ML-DFT-r2SCAN predicts that Ag2In2Se3S in Pnma has a distance to the next conduction band of 0.7 eV. ML-r2SCAN+rVV10 gives K2MgZrTe4 in #10 a distance to the next conduction band of 0.9 eV. ML-DFT-r2SCAN predicts that Sr2TeSeO6 in P21/m has a distance to the next conduction band of 0.2 eV. ML-r2SCAN+rVV10 predicts that Cs10BrClF8 in #2 has a distance to the next conduction band of 0.6 eV.